Machine-learned estimates follow: all values approximate what the named method would give, and none is a calculation or measurement. Some random noise has been added.

Next is Cu on B's site next to interstitial Al in h-BN (P63/mmc), where estimated DFT-HSE06 puts the binding energy (positive if they attract) (between neutral defects) at about 8.59 eV.
The estimated DFT-HSE06 association energy for neutral defects (isolated defects minus complex) for the Li interstitial neighboring substitutional As on the W site in 2H-tungsten diselenide is 1.7 eV.
Our estimated DFT-HSE06 estimate of the binding energy (positive if they attract) (between neutral defects) for the complex formed by a palladium dopant on a silicon site and a zinc dopant on a silicon site in alpha-quartz silica is 2.8 eV.
For a N–Ru defect pair (N_{i}–Ru_{i}) in sinoite (Si2N2O), we find the estimated DFT-HSE06 binding energy (neutral pair from neutral constituents, energy cost of separating the pair) to be 4.35 eV.
For a system consisting of a Cu interstitial neighboring a Cr interstitial in tetragonal strontium titanate (I4/mcm), the estimated DFT-HSE06 complex binding energy for neutral defects (energy cost of separating the pair) is 0.7 eV.
The estimated DFT-HSE06 value of the pair binding energy (neutral pair from neutral constituents, positive if bound) for the Mnᵢ–Te(Sb) center in GaSb (gallium antimonide) is 0.1 eV.
The estimated DFT-HSE06 number for the pair binding energy of a defect pair in ML MoTe2 with Re substituting for Te next to the Ru adatom (remark: all defects neutral) is 1.3 eV.
For the complex formed by interstitial Na and a Cl-on-O substitution in MgO, estimated DFT-HSE06 gives the binding energy for neutral defects (positive = bound) as -0.4 eV.
Note on the scandium–zinc complex (Sc_Sn–Znᵢ) in rutile tin(IV) oxide (P4₂/mnm, No. 136): association energy (neutral pair from neutral constituents, positive = bound) with estimated DFT-HSE06 is 3.1 eV.
For the Eb (positive if bound) for neutral defects of the Cl-Be pair (ClN–BeB) in zincblende boron nitride, estimated DFT-HSE06 yields 6.08 eV.
Note on Al on the Si site adjacent to As on the O site (AlSi–AsO) in orthorhombic disilicon dinitride oxide (No. 36): E$_{bind}$ (energy cost of separating the pair) for neutral pair from neutral constituents with estimated DFT-HSE06 is 1.4 eV.
